Approximate values from a learned model for possibly hypothetical materials (not calculations)

formula & symmetry & theory & highest plasma frequency ω$_{p}$ in any direction [eV] \\
\hline
Zn$_{2}$CoMg & I4/mmm & ML-r2SCAN meta-GGA & 4.7 \\
ZnAl$_{2}$La$_{8}$ & Immm & ML-r2SCAN meta-GGA & 2.7 \\
AuPdGaAlI & P1 & ML-r2SCAN meta-GGA & 3.8 \\
Pt$_{6}$Sn$_{3}$CoFe$_{2}$La$_{2}$ & Pmmm & ML-r2SCAN meta-GGA & 3.6 \\
Y$_{2}$RuZr$_{6}$ & P-62m & ML-r2SCAN meta-GGA & 3.0 \\
Be6 Cu1 Ga1 Rh2 Ru2 & Pm & ML-r2SCAN meta-GGA & 5.4 \\
NbHf$_{21}$Gd$_{35}$TeI$_{8}$ & P1 & ML-r2SCAN meta-GGA & 1.7 \\
Sc3Rh4Al & Pmmm & ML-r2SCAN meta-GGA & 3.4 \\
La$_{2}$YP$_{3}$ & Immm & ML-r2SCAN meta-GGA & 0.7 \\
NGa$_{5}$ & P6$_{3}$22 & ML-r2SCAN meta-GGA & 6.4 \\
Ba3LaZn & C2/m & ML-r2SCAN meta-GGA & 1.8 \\
Hf3Pd4C2 & P-62m & ML-r2SCAN meta-GGA & 4.2 \\